Estimates, from a fitted model

Each compound, then its ML-estimated bulk modulus B [GPa]
KNb6O13 | 147
Hg0.8Fe0.2Se | 49.4
W2C0.95N0.05 | 375
Li0.14Cs0.86Cl (lithium cesium chloride) | 17.4
Sc3YbNb4O16 (scandium ytterbium niobium oxide) | 182
Cr4 Mg2 Pd1 S1 Se8 | 67
Pr0.85La0.15HO2 | 93
Ga2Te0.74O1.26Se | 36.1
Dy1 Er2 Rh6 Si4 | 174
ZnAlCrO4 | 197
Fe3P0.3S0.7 | 142
FeNiPd2 intermetallic | 179
P4132 Ti3Rh2C0.15N0.85 | 238
CsPF6 | 11.7
Al2 O18 Pd3 Si6 | 80
Mg3P2O6 | 87
Cr1 S1 Si1 | 125
NbVW intermetallic | 238
Gd0.09Bi1.91Te3 | 34.8
As4 Eu1 Na1 Ni4 | 67
Ta5Ga6 intermetallic | 176
BaCe0.9Y0.1O2.925 (barium cerium yttrium oxide) | 107
Ca0.081Fe2.925Mg0.0621Al1.9Si3Mn0.0069O12 | 178
Cr2 Ge1 O4 | 133
Ba1 Co1 Mn1 O5 Yb1 | 119
Cmcm Ta0.31BW0.69 | 337
MnNiAl intermetallic | 103
SrAl2Tl2O7 (strontium aluminum thallium oxide) | 110
P63/mmc Mg17Ag2 | 39.5
Er1 I3 O12 | 49.2
La5MgGa2 intermetallic | 40.9
HoB3.6Mg0.4 | 164